Estimates for ideal, clean interfaces

Task: estimate the ML-r2SCAN+rVV10 result for the Nb-terminated 211 MAX-type Nb₂AlC (0001)/Tl (0001) interface (remark: this method has passed no lab check, and failed one on pairs that react).
Answer: interface separation energy 2.4 J m-2

Task: estimate the ML-r2SCAN+rVV10 result for orthorhombic W₂C (010)/zircon-type CaCrO₄ (110) (remark: this method failed a lab check: work of separation).
Answer: work of separation per unit area 2.43 J m-2

Q: What does ML-r2SCAN+rVV10 give for P63mc AlN(11-20) on P21/c TaON(100)?
A: The work of separation per unit area is 3.4 J m-2.

Q: What does ML-r2SCAN+rVV10 give for P6/mmm BaAg5(10-10) on Pm-3m YAg(111)?
A: The work of separation per unit area is 2.2 J m-2.

Task: estimate the ML-r2SCAN+rVV10 result for perovskite LaLuO₃ (100)/ilmenite-type CaSnO₃ (101̄4).
Answer: work of separation per unit area 2.06 J m-2

Q: What does ML-r2SCAN+rVV10 give for R-3c Cr2O3(01-12) on C2/c YNbO4(010)?
A: The work of separation per unit area is 1.84 J m-2.

Q: What does ML-r2SCAN+rVV10 give for P63mc MoN(10-10) on P63/mmc Zr3Al3C5(0001)?
A: The work of separation per unit area is 2.98 J m-2.

Task: estimate the ML-r2SCAN+rVV10 result for face-centered cubic Ni (100)/rhombohedral LaCuO₂ (011̄2) (remark: this method failed a lab check: work of separation).
Answer: work of separation per unit area 1.61 J m-2

Q: What does ML-r2SCAN+rVV10 give for α-Al (100)/tetragonal Ta₂Se (001)?
A: The work of separation per unit area is 0.5 J m-2.

Task: estimate the ML-r2SCAN+rVV10 result for hexagonal WN (0001)/face-centered cubic Ag (100).
Answer: work of separation per unit area 3.33 J m-2

Task: estimate the ML-r2SCAN+rVV10 result for hexagonal TlInS₂ (101̄2)/tetragonal Sr₃Ti₂O₇ (001).
Answer: work of separation per unit area 0.51 J m-2

Task: estimate the ML-r2SCAN+rVV10 result for P63/mmc Ti2AlN(0001) on I4/mmm Pt2Si(100).
Answer: work of separation per unit area 4.78 J m-2

Task: estimate the ML-r2SCAN+rVV10 result for P-62m Pd2Si(0001) on P42/nmc ZrO2(101) (remark: this method failed a lab check: work of separation).
Answer: work of separation per unit area 1.23 J m-2

Task: estimate the ML-r2SCAN+rVV10 result for hexagonal AuSn (0001)/cubic AuZn (111).
Answer: work of separation per unit area 2.27 J m-2

Q: What does ML-r2SCAN+rVV10 give for orthorhombic Cu₃Sn (001)/cubic CsCl (110) (remark: this method failed a lab check: work of separation)?
A: The work of separation per unit area is 0.32 J m-2.

Task: estimate the ML-r2SCAN+rVV10 result for orthorhombic Zr₂Se (110)/orthorhombic TiSi (001).
Answer: work of separation per unit area 3.25 J m-2

Task: estimate the ML-r2SCAN+rVV10 result for hexagonal Ti₂AlC (0001)/monoclinic BaBiO₃ (001) (remark: this method failed a lab check: work of separation).
Answer: work of separation per unit area 5.1 J m-2

Task: estimate the ML-r2SCAN+rVV10 result for monoclinic Ir₄Si₅ (101̄)/cubic Sc₃InN (111).
Answer: work of separation per unit area 3.28 J m-2

Q: What does ML-r2SCAN+rVV10 give for orthorhombic LaYO₃ (110)/rocksaline MgMoN₂ (101̄0)?
A: The work of separation per unit area is 1.93 J m-2.

Task: estimate the ML-r2SCAN+rVV10 result for orthorhombic YGe₃ (010)/rutile RuO₂ (110).
Answer: work of separation per unit area 3.5 J m-2

Task: estimate the ML-r2SCAN+rVV10 result for trigonal Ta₂C (0001)/pyrite-type RuTe₂ (100) (remark: this method failed a lab check: work of separation).
Answer: work of separation per unit area 2.67 J m-2

Q: What does ML-r2SCAN+rVV10 give for hexagonal MoN (101̄0)/tetragonal Cu₂ZnSnSe₄ (100) (remark: this method failed a lab check: work of separation)?
A: The work of separation per unit area is 1.66 J m-2.

Q: What does ML-r2SCAN+rVV10 give for Im-3m Nb(110) on I4/mcm Co2B(110)?
A: The work of separation per unit area is 5.02 J m-2.

Task: estimate the ML-r2SCAN+rVV10 result for hexagonal Nb₄AlC₃ (0001)/tetragonal AlGaAs₂ (001) [zincblende (100)] (remark: this method failed a lab check: work of separation).
Answer: work of separation per unit area 2.46 J m-2